A fitted model's guesses for materials that may not exist (not calculations):

According to ML-r2SCAN+rVV10, a neutral S monovacancy in cadmoindite (cadmium indium sulfide) (in the sulfur-rich limit) has a defect formation energy of 2.90 eV.